# Neural-network predictions for possibly hypothetical materials (not first-principles results)

Calculations on a neutral Ni monovacancy (V_Ni) in ZnNi4Zr (space group F-43m, No. 216) (Ni-rich) with ML-DFT (r2SCAN) yield a formation energy without structural relaxation of 1.83 eV. With ML-DFT (r2SCAN), we obtain for Sn2Ir2Mg (space group C2/m, No. 12) an Im ε_inter at ħω = 1 eV of 21.2. With ML-DFT (r2SCAN), we obtain for Mn4PtAlC2 (space group P4mm) a resistivity scaling figure of merit ρλ for the best axis of 18.1 ×10⁻¹⁶ Ω m². With ML-DFT (r2SCAN), we obtain for AuBi12CuHf2 (space group P4/mbm, No. 127) a reflectivity at 550 nm of 68.9 %. Calculations on Na3SrRu2O9 (space group C2/c) (at 300 K) with ML-DFT (r2SCAN) yield a median speed of heat-carrying phonons of 2.27 km s⁻¹. Calculations on CsAsSe2 (space group R-3m, No. 166) with ML-r2SCAN+SOC yield a spin-splitting parameter α of the valence band of 0.0000 eV Å. With ML-r2SCAN with HSE06 band edges, we obtain for In on Pt's site in PtIn6Si2O9 (space group Fm-3m) (in the growth that favours it most) (remark: further charges may be stable) an E_form at the VBM (q = +1) of 1.48 eV. Calculations on Al5Au5Ba2 (space group Amm2, No. 38) with ML-DFT (r2SCAN) yield an rms electron group velocity at EF of 4.70 ×10⁵ m/s. Calculations on Li9BS6 (space group P1) with ML-DFT (r2SCAN) yield an electron effective mass for density of states calculations of 1.43 m_e. Calculations on PdReLi (space group P4/nmm, No. 129) with ML-BEEF-vdW yield a calculated density of 11.9 g/cc. Calculations on Ag3SbO4 (space group P4122, No. 91) with ML-r2SCAN shifted to the HSE06 gap yield an index of refraction for c-polarized light (589 nm) of 2.48. Calculations on VO2F (space group Cc, No. 9) (at 300 K) with ML-DFT (r2SCAN) yield a CV per unit volume of 2.57 MJ/(m³ K). With ML-r2SCAN+rVV10, we obtain for amorphous Zn47Ga35Ti18 oxide (remark: a learned potential made the glass) a bond length averaged over all bonds of 1.940 Å. With ML-r2SCANh, we obtain for KTbZnSe3 (space group Cmcm) (remark: 4f levels left out) a predicted smallest direct band-gap energy Eg,dir of 3.13 eV. With ML-DFT (r2SCAN), we obtain for Sc2CoRuRh4B2 (space group P4/mbm) a universal anisotropy factor AU of 0.085. Calculations on K8Pt2RhO9 (space group Immm) with ML-DFT (r2SCAN) yield a polaron binding energy for electrons of 153 meV.